A fitted model's guesses for real and hypothetical materials (not simulated directly).

With ML-r2SCAN meta-GGA, we obtain for NiRh2S4 (Fd-3m) (at 300 K) a thermal diffusivity of the lattice of 7.6 mm²/s.
Calculations on C29H20CoN2O3P (C2) with ML-r2SCAN+rVV10 shifted to the HSE06 gap yield an ideal PCE at 0.5 μm absorber thickness (direct transitions only) of 0.0 %.
With ML-r2SCAN+rVV10, we obtain for Y2Se2S (#71) a phonon contribution to the Helmholtz free energy (T = 100 K) of 24.6 meV/atom.
Calculations on Ba5O4(OH)2 (P-3m1) with ML-HSE06 hybrid DFT yield an estimated SOC-corrected band gap of 3.86 eV.